Q: What does ML-HSE06+SOC give for the Hg0.6875Zn0.1875Cd0.125S0.1875Te0.8125/CdSe0.375Te0.625 heterojunction on a (110) InSb substrate (remark: this method failed a lab check)?
A: The hole barrier from the first layer into the second is 0.39 eV.

Task: estimate the ML-HSE06+SOC result for the In0.5Al0.125Ga0.375As0.6875P0.3125/In0.0625Al0.8125Ga0.125As heterojunction on a (001) InP substrate (remark: this method failed a lab check).
Answer: hole barrier from the first layer into the second 0.14 eV

Q: What does ML-HSE06+SOC give for the Ge/Zn0.5625Cd0.4375S0.6875Se0.3125 heterojunction on a (001) In0.5625Al0.4375P substrate (remark: this method failed a lab check)?
A: The hole barrier from the first layer into the second is 1.76 eV.

Q: What does ML-HSE06+SOC give for the In0.5625Al0.4375As0.9375Sb0.0625/Al0.4375Ga0.5625As0.3125Sb0.6875 heterojunction on a (001) InP substrate (remark: this method failed a lab check)?
A: The hole barrier from the first layer into the second is -0.54 eV.

Q: What does ML-HSE06+SOC give for the Al0.5Ga0.5As/Si0.78125Ge0.21875 heterojunction on a (110) GaAs substrate (remark: this method failed a lab check)?
A: The hole barrier from the first layer into the second is -0.34 eV.

Q: What does ML-HSE06+SOC give for the In0.5Ga0.5Sb/Al0.375Ga0.625Sb heterojunction on a (001) In0.25Al0.75Sb substrate (remark: this method failed a lab check)?
A: The hole barrier from the first layer into the second is 0.14 eV.

Q: What does ML-HSE06+SOC give for In0.25Al0.75As0.8125Sb0.1875/In0.125Ga0.875As0.1875Sb0.8125 on In0.4375Al0.5625Sb(001) (remark: this method failed a lab check)?
A: The hole barrier from the first layer into the second is -0.48 eV.

Q: What does ML-HSE06+SOC give for the InAs0.1875P0.8125/GaP heterojunction on a (001) In0.375Al0.625As substrate (remark: this method failed a lab check)?
A: The hole barrier from the first layer into the second is -0.16 eV.

Task: estimate the ML-HSE06+SOC result for the In0.1875Al0.125Ga0.6875As/InP heterojunction on a (001) AlAs0.4375Sb0.5625 substrate (remark: this method failed a lab check).
Answer: hole barrier from the first layer into the second 0.48 eV

Task: estimate the ML-HSE06+SOC result for the In0.375Al0.625As/In0.75Al0.1875Ga0.0625P heterojunction on a (001) InP substrate (remark: this method failed a lab check).
Answer: hole barrier from the first layer into the second 0.18 eV

Q: What does ML-HSE06+SOC give for the In0.5625Ga0.4375As/Al0.3125Ga0.6875As0.375Sb0.625 heterojunction on a (001) InP substrate (remark: this method failed a lab check)?
A: The hole barrier from the first layer into the second is -0.38 eV.

Task: estimate the ML-HSE06+SOC result for the AlSb/Zn0.0625Mg0.9375Se heterojunction on a (001) InP substrate (remark: this method failed a lab check).
Answer: hole barrier from the first layer into the second 2.36 eV

Task: estimate the ML-HSE06+SOC result for the In0.3125Ga0.6875P/GaAs0.3125P0.6875 heterojunction on a (001) GaAs substrate (remark: this method failed a lab check).
Answer: hole barrier from the first layer into the second -0.22 eV

Task: estimate the ML-HSE06+SOC result for the In0.6875Al0.0625Ga0.25As0.625P0.375/In0.6875Al0.3125As0.25P0.75 heterojunction on a (001) InP substrate (remark: this method failed a lab check).
Answer: hole barrier from the first layer into the second 0.25 eV

Q: What does ML-HSE06+SOC give for the In0.6875Al0.3125As0.8125P0.1875/In0.375Al0.625As heterojunction on a (001) GaAs substrate (remark: this method failed a lab check)?
A: The hole barrier from the first layer into the second is 0.16 eV.

Task: estimate the ML-HSE06+SOC result for the GaAs0.625P0.375/GaAs heterojunction on a (110) Hg0.3125Mg0.6875S substrate (remark: this method failed a lab check).
Answer: hole barrier from the first layer into the second -0.11 eV